| compound | space group | system | method | remark | ionization energy [eV] |
|---|---|---|---|---|---|
| titanium oxide TiO2 | P3221 | (10-12) surface plane, from the bulk band edges | ML-HSE06 | - | 9.2 |
| calcium vanadium nitride Ca2VN3 | C2/c | (0 0 1) surface plane, from the bulk band edges | ML-r2SCAN | - | 4.6 |
| Hf1 O1 S1 | P4/nmm | (1 0 1) surface plane, from the bulk band edges | ML-HSE06 | - | 6.8 |
| rubidium iridium hydride Rb2IrH7 | C2/c | (1 1 0) surface plane, from the bulk band edges | ML-r2SCAN | - | 5.1 |
| Ba2 Se2 Sn1 Te2 | P21/m | (1 1 2) surface plane, from the bulk band edges | ML-HSE06 | - | 5.0 |
| CaAgAs | P63/mmc | (10-12) surface, from the bulk band edges | ML-r2SCAN | - | 3.3 |
| bismuth protactinium oxide BiPaO4 | C2/m | (2 0 -1) surface plane, from the bulk band edges | ML-HSE06 | - | 6.6 |
| Ho2MnGaO6 | P21/c | (010) surface, from the bulk band edges | ML-HSE06 | 4f levels left out | 6.3 |
| indium fluoride InF2 | I41/a | (1 1 4) surface plane, from the bulk band edges | ML-r²SCAN+rVV10 | - | 5.7 |
| mercury zinc selenide HgZnSe2 | Pmn21 | (1 1 0) surface plane, from the bulk band edges | ML-r²SCAN+rVV10 | - | 5.5 |
| C8H4IN2OTl | P21/c | (1 0 -1) surface plane, from the bulk band edges | ML-r²SCAN+rVV10 | - | 5.4 |
| SrCrO4 | I41/amd | (101) surface, from the bulk band edges | ML-r2SCAN | - | 5.8 |
| silver plutonium oxide Ag2PuO4 | P2/m | (0 1 1) surface plane, from the bulk band edges | ML-r²SCAN+U | - | 5.9 |
| magnesium mercury gold oxide MgHgAu4O8 | P2/c | (1 1 -1) surface plane, from the bulk band edges | ML-HSE06 | - | 7.6 |
| In6 O12 Te1 | R-3 | (0001) surface plane, from the bulk band edges | ML-HSE06 | - | 8.1 |
| Be7 N6 Si1 | P-4m2 | (1 1 4) surface plane, from the bulk band edges | ML-HSE06 | - | 6.0 |
| Bi2 O2 Te1 | C2/c | (1 1 -1) surface plane, from the bulk band edges | ML-r²SCAN+rVV10 | - | 4.6 |
| In2AlAs3 | I-4m2 | (1110) surface, from the bulk band edges | ML-HSE06 | - | 5.3 |
| K3Cu2F7 | I4/mmm | (001) surface, from the bulk band edges | ML-HSE06 | - | 5.6 |
| O1 Se1 Zr1 | P4/nmm | (1 0 0) surface plane, from the bulk band edges | ML-r2SCAN | - | 5.4 |
| LiPr4IrO8 | Cmmm | (221) surface, from the bulk band edges | ML-r2SCAN | 4f levels left out | 4.1 |
| YAlO3 | P63cm | (10-10) surface, from the bulk band edges | ML-HSE06 | - | 6.1 |
| CaSnO3 | R-3 | (02-21) surface, from the bulk band edges | ML-HSE06 | - | 7.5 |
| bismuth titanium oxide Bi2Ti2O7 | Cmc21 | (1 0 0) surface plane, from the bulk band edges | ML-HSE06 | - | 7.1 |